These calculated values have been blurred a little, so none is exact

| Crystal | Symmetry | Case | Method | Remark | Result |
|---|---|---|---|---|---|
| c-Si | - | one B atom in place of a host Si atom and the C_i defect side by side | approximate HSE06 | - | transition level above valence band (+1/0) 0.15 eV |
| h-BN | P63/mmc | Al in place of one B atom next to Si on the B site | approximate HSE06 | - | complex binding energy, Al_B(0) + Si_B(0) → Al_B–Si_B(0) 0.26 eV |
| 4H-SiC | P63mc | one O atom in place of a host C atom and Si occupying one C site side by side | approximate HSE06 | - | neutral complex dissociation energy 1.7 eV |
| monoclinic ZrO2 | - | Cl on O's site next to Sc on Zr's site | approximate HSE06 | - | binding energy (positive if they attract) (between neutral defects) 4.78 eV |
| α-Al2O3 | - | one La atom in place of a host Al atom as a nearest neighbour of one O atom in an interstitial position | approximate HSE06 | - | +2/+1 charge-state transition energy above the VBM 0.44 eV |
| rutile TiO2 | - | complex of substitutional F on the O sublattice and Mg on the Ti site | approximate HSE06 | sensitive to the host's soft mode | binding energy (positive if they attract) (between neutral defects) 3.27 eV |
| bixbyite In2O3 | - | C on the O sublattice immediately neighbouring the Sn_In substitutional defect | approximate HSE06 | - | binding energy associated with C_O(+2) + Sn_In(+1) + 3 e⁻ → C_O–Sn_In(0) 0.39 eV |
| orthorhombic NiSi | - | mobile interstitial N | approximate r2SCAN | - | diffusion barrier (along [1 0 0]) 0.84 eV |
| diamond-cubic Ge | Fd-3m | Bi on Ge's site next to interstitial O | approximate HSE06 | - | binding energy with the Fermi level at the valence band's top -0.09 eV |
| HfO2 | - | Ta(i) with charge +2, monoclinic, unpaired electrons: 1 | approximate r2SCAN | - | migration barrier (along [1 0 1]) 2.77 eV |
| zinc-blende InP | F-43m | Si_In substitutional defect immediately neighbouring one P atom in place of a host In atom | approximate HSE06 | - | pair binding energy (P_In(+1) + Si_In(+1) → P_In–Si_In(+2)) -0.13 eV |
| Si2N2O | Cmc21 | interstitial H directly beside a vacancy left by a missing O atom | approximate HSE06 | - | binding energy (positive if they attract) (v_O(0) + H_i(-1) → v_O–H_i(-1)) 1.16 eV |
| bulk 2H-MoS2 | - | N in interstitial configuration in charge state -1 | approximate r2SCAN | - | migration barrier (within the (0 0 1) plane) 2.21 eV |
| wurtzite ZnO | - | Cu on Zn's site next to a vacancy of O | approximate HSE06 | - | reaction energy gain for Cu_Zn(0) + v_O(0) + e⁻ → Cu_Zn–v_O(-1) 0.89 eV |
| InGaZnO4 | P2/m | vacant Zn site in the first coordination shell of substitutional Sn on the In site, an ordered alloy | approximate HSE06 | Sn_In–v_Zn can rearrange into a lower defect; the host may rearrange around v_Zn(0) | E_B (neutral) 2.03 eV |
| cubic Y2O3 | Ia-3 | 1NN complex of a single N atom replacing O with Ge at a site normally held by Y | approximate HSE06 | - | association energy for Ge_Y(+1) + N_O(+3) → Ge_Y–N_O(+4) 1.66 eV |